Estimates, from a fitted model

Columns: ML-estimated direct band gap [electronvolts]; ML-estimated modulus of compression [GPa]; ML-estimated static dielectric constant; ML-estimated Debye temperature θ_D [kelvins]; ML-estimated thermal conductivity κ [W/(cm K)]
SrErCuO₃ (Cmcm, no. 63) | 3.72 110 13.1 340 0.0218
V₇Co₁₁O₂₈ | 2.40 130 9.9 493 0.0353
Mg₂Ge₂Pb₃Au₂Se₁₀ | 1.41 40 37.9 170 0.00376
KTb₂Ag₃Te₅ | 1.37 38 15.5 172 0.0062
HgSb₂S₄ | 1.77 25 50 160 0.0084
VIrSb | 0.78 150 35.2 279 0.061
GeS₀.₆Se₀.₄ | 1.41 39 20.6 245 0.0142
CoGe₂.₉₇Si₀.₀₃P₃ | 1.03 100 25.4 466 0.052